Surrogate-model predictions:

* OsPbAu₂O₄ (I-4m2): ML-r2SCAN+U+rVV10 predicted band gap 0.12 eV
* 1L-Sb₂Te₃ in contact with NbSe₂: ML-r2SCAN+rVV10 unrelaxed work of separation 0.31 J/m²
* Lu₂Ga₃Sb₅ (R3m): ML-r2SCAN+rVV10 predicted band gap 0.00 eV
* CuPt2RhO6 (Cmmm): ML-DFT-r2SCAN shear modulus 58 GPa